Surrogate-model predictions

1. orthorhombic Si2N2O, vacant Si site and Lu occupying one Si site on neighbouring sites: ML-estimated HSE06 (remark: shallow levels aren't counted) transition level below conduction band (-2/-3) 2.99 eV
2. 3C-GaP, Si on the Ga sublattice adjacent to an extra Mn atom between lattice sites: ML-estimated HSE06 (remark: shallow levels aren't counted) distance of the +2/+1 level below the conduction band 1.41 eV
3. HfZrO4 (Pc), Ba substituting for Zr paired with a P atom occupying a Hf site, an ordered alloy: surrogate HSE06 (remark: shallow levels aren't counted) E_C − ε(+1/-1) 4.01 eV
4. rhombohedral LaAlO3, Si occupying one La site paired with one Ca atom in place of a host La atom at nearest-neighbour distance: ML-predicted HSE06 (remark: shallow levels aren't counted) E_C − ε(0/-2) 0.59 eV
5. silicon, Fe_i defect immediately neighbouring substitutional Ag on the Si site: surrogate HSE06 (remark: shallow levels aren't counted) depth of the +1/0 level below the CBM 0.61 eV
6. beta-Si3N4 (P63/m), 1NN complex of Zn on the Si sublattice with a single Mg atom replacing Si: ML-predicted HSE06 (remark: shallow levels aren't counted) depth of the +1/0 level below the CBM 5.71 eV
7. HfSiO4 (I41/amd), V_O-V_Si complex: ML-estimated HSE06 (remark: shallow levels aren't counted) depth of the -3/-4 level below the CBM 1.52 eV
8. polar orthorhombic HfO2, complex of a B_Hf substitution and substitutional S on the O sublattice: surrogate HSE06 (remark: shallow levels aren't counted) CBM-referenced depth of ε(+5/+3) 4.56 eV